Estimated by a model fitted to DFT

- Na(110) grown on PdGa(100): ML-predicted r²SCAN+rVV10 work of separation 1.4 J/m²
- Ca(001) bonded to CaO(001): ML-predicted r²SCAN+rVV10 (remark: this method failed a lab check: a work of adhesion's change between two substrates) work of separation 0.5 J/m²